At the ML-r2SCAN meta-GGA level, hexagonal lithium peroxide (Li2O2) in No. 194 shows an isotope-pure κph at T = 300 K, averaged over directions (BTE, r2SCAN) of 6.8 W/(m K).
At the ML-r2SCAN meta-GGA level, CdZn2Se3 in Cc (at 300 K) shows an isotopically pure lattice thermal conductivity of 6.3 W/(m K).
According to ML-r2SCAN meta-GGA, monoclinic ZrScGe2N5 in No. 5 (temperature: 300) has an isotope-pure κph at T = 300 K, averaged over directions (BTE, r2SCAN) of 15.5 W/(m K).
At the ML-r²SCAN+rVV10 level, monoclinic ordered Na0.6Li0.4Cl in No. 11 (at T = 300 K) shows an isotopically pure lattice thermal conductivity of 1.09 W/(m K).
At the ML-r²SCAN+rVV10 level, monoclinic Na2ScSbTe4 in No. 10 (at T = 300 K) shows an isotopically pure lattice thermal conductivity of 1.45 W/(m K).
According to ML-r²SCAN+rVV10, SiTeS in P21/c has an isotope-pure κph at T = 300 K, averaged over directions (BTE, r2SCAN) of 1.94 W/(m K).
According to ML-r²SCAN+U, Sr2MnHfO6 in R3 (at 300 K) has an isotopically pure lattice thermal conductivity of 4.0 W/(m K).
At the ML-r²SCAN+rVV10 level, trigonal ordered Sn0.5Ge0.5SbPS6 in No. 164 (at T = 300 K) shows an isotopically pure lattice thermal conductivity of 1.71 W/(m K).
At the ML-r2SCAN meta-GGA level, tetragonal ordered LiTlHg0.5Cd0.5S2 in No. 115 shows an isotope-pure κph at T = 300 K, averaged over directions (BTE, r2SCAN) of 0.55 W/(m K).
At the ML-r2SCAN meta-GGA level, Sr3La3Zn2RuO12 in P-1 shows an isotope-pure κph at T = 300 K, averaged over directions (BTE, r2SCAN) of 2.12 W/(m K).
According to ML-r²SCAN+rVV10, monoclinic CaAgScSe3 in No. 11 (temperature: 300) has an isotope-pure κph at T = 300 K, averaged over directions (BTE, r2SCAN) of 1.12 W/(m K).
According to ML-r2SCAN meta-GGA, orthorhombic SrPtO3 in No. 61 has an isotope-pure κph at T = 300 K, averaged over directions (BTE, r2SCAN) of 9.7 W/(m K).